All results below come from a machine-learned surrogate that estimates what the named method would give; none is a calculation or measurement. Some random noise has been added.

Modelling zinc-blende InP with substitutional C on the P site sitting right next to the Mo_In substitutional defect with estimated HSE06, one finds that the pair stabilization energy (energy saved by combining two neutral defects into a neutral complex) is 0.7 eV.
Based on estimated HSE06, the association energy (energy released on pairing, with all species neutral) for the 1NN complex of the F_i defect with an extra Pd atom between lattice sites in cubic BN is estimated at 4.51 eV.
Going by estimated HSE06, the neutral binding energy (referenced to the two isolated neutral defects, positive if pairing is favoured) for an interstitial Cl atom immediately neighbouring one Zn atom in an interstitial position in SnO2 (P42/mnm) should be 1.7 eV.
The predicted pair dissociation energy (energy needed to split the neutral pair into isolated neutral defects) for a complex of the B interstitial and the N_O substitutional defect at nearest-neighbour separation in SnO, using estimated HSE06, is 1.48 eV.
In estimated HSE06, the complex binding energy (sum of the two neutral formation energies minus that of the neutral pair) associated with ZrO2 containing an extra H atom between lattice sites and the Cu_Zr substitutional defect as nearest neighbours is about 4.5 eV.
For reference, the estimated HSE06 pair stabilization energy (energy saved by combining two neutral defects into a neutral complex) for the first-neighbour pair formed by interstitial Ti and an empty O lattice site in BeO (P63mc) is 1.8 eV.
Checked the estimated HSE06 defect-pair binding energy for the nearest-neighbour configuration of a single Br atom replacing N and H at a site normally held by N in BN (P63/mmc) (remark: all defects neutral) and got 5.7 eV.
The estimated HSE06 functional places the neutral complex binding energy for a single Sb atom replacing Ti as a nearest neighbour of the O monovacancy in anatase TiO2 at about 0.8 eV.
Checked the estimated HSE06 defect binding energy (pair and separate parts all uncharged, positive means bound) for the nearest-neighbour configuration of Cl substituting for As and a single Y atom replacing B in BAs and got 3.12 eV.
Note on the Ni interstitial in the first coordination shell of As substituting for O in ZrO2: binding energy (energy released when two neutral defects form a neutral pair) with estimated HSE06 is 2.9 eV.
Checked the estimated HSE06 neutral binding energy (referenced to the two isolated neutral defects, positive if pairing is favoured) for the Sc_Hf substitutional defect directly beside an extra Fe atom between lattice sites in HfSiO4 and got 6.1 eV.
For Pd on the Ti sublattice adjacent to substitutional Ru on the Ti site in SrTiO3 (I4/mcm), we find the estimated HSE06 binding energy (neutral pair relative to its separate neutral parts, positive if bound) to be about 0.7 eV.
The estimated HSE06 number for the neutral complex binding energy of Ti at a site normally held by Y and interstitial Ru on neighbouring sites in Y2O3 (Ia-3) is 1.9 eV.
In this work, the association energy (energy released on pairing, with all species neutral) for an extra Au atom between lattice sites as a nearest neighbour of a single N atom replacing C in C at the estimated HSE06 level is 5.0 eV.
For the neutral-state binding energy of Pd occupying one Si site and N at an interstitial site in adjacent positions in the orthorhombic Si2N2O lattice, estimated HSE06 yields 2.9 eV.
For reference, the estimated HSE06 pair binding energy (neutral charge states, negative if unbound) for a single Re atom replacing Sr adjacent to In at a site normally held by Ti in SrTiO3 is 3.47 eV.
The short answer is that the estimated HSE06 binding energy for Cl occupying one O site and the Fe_Al substitutional defect side by side in θ-Al2O3 (remark: all defects neutral) is 1.9 eV.
Our estimated HSE06 estimate of the pair binding energy for a defect pair in GaN (P63mc) with a single P atom replacing N next to H on the N sublattice (remark: all defects neutral) is 0.9 eV.
